* Tl(10-10)–ML BiOCl interface: ML-r2SCAN+rVV10 with HSE06 band edges (remark: this method failed a lab check) n-type Schottky barrier -0.4 eV
* cubic ZnTe(110)/tetragonal SnO₂(101) interface: ML-r2SCAN+rVV10 with HSE06 band edges barrier height for holes going from the film to the substrate 2.6 eV